A fitted model's guesses for materials that may not exist

formula  functional  remark  valence band lineup (first layer measured from the second layer) [eV]
Pb0.5Sr0.5HfO3/BaGe0.75Hf0.25O3 heterojunction, pseudomorphic on PbSnO3(001)  an ML model of a dielectric-dependent hybrid+SOC  this method failed a lab check  0.85
KNb0.25Ta0.75O3/Ca0.5Ba0.5TiO3 heterojunction, pseudomorphic on SrHf0.5Ti0.5O3(001)  an ML model of a dielectric-dependent hybrid+SOC  this method failed a lab check  -0.24
CaTiO3/PbZrO3 on KTaO3(001)  an ML model of a dielectric-dependent hybrid+SOC  this method failed a lab check  -0.74
AgNbO3/KSb0.25Ta0.75O3 heterojunction, pseudomorphic on CaHf0.75Ge0.25O3(001)  an ML model of a dielectric-dependent hybrid+SOC  this method failed a lab check  1.23
PbSn0.25Hf0.75O3/PbGe0.75Zr0.25O3 heterojunction, pseudomorphic on SrSnO3(001)  an ML model of a dielectric-dependent hybrid+SOC  this method failed a lab check  0.02
β-Al1.25In0.25Ga0.5O3/β-Al0.5In0.25Ga1.25O3 heterojunction, pseudomorphic on β-Ga2O3(001)  an ML model of a dielectric-dependent hybrid+SOC  this method failed a lab check  -0.28
LaAlO3/Y0.5La0.5AlO3 heterojunction, pseudomorphic on KTa0.5Sb0.5O3(001)  an ML model of a dielectric-dependent hybrid+SOC  this method failed a lab check  0.23
β-Al1.25Ga0.75O3/β-Al0.5In0.25Ga1.25O3 on β-Ga2O3(−201)  an ML model of a dielectric-dependent hybrid+SOC  this method failed a lab check  -0.42
LaScO3/Sr0.5Pb0.5Hf0.5Ti0.5O3 heterojunction, pseudomorphic on PbHfO3(001)  an ML model of a dielectric-dependent hybrid+SOC  this method failed a lab check  -0.80
K0.5Ag0.5NbO3/KNbO3 on SrSn0.5Ti0.5O3(001)  an ML model of a dielectric-dependent hybrid+SOC  this method failed a lab check  0.28
PbTi0.25Zr0.75O3/KTaO3 heterojunction, pseudomorphic on Sr0.5Pb0.5Hf0.75Ti0.25O3(001)  an ML model of a dielectric-dependent hybrid+SOC  this method failed a lab check  0.86
KNbO3/AgTaO3 heterojunction, pseudomorphic on LaScO3(001)  an ML model of a dielectric-dependent hybrid+SOC  this method failed a lab check  -0.30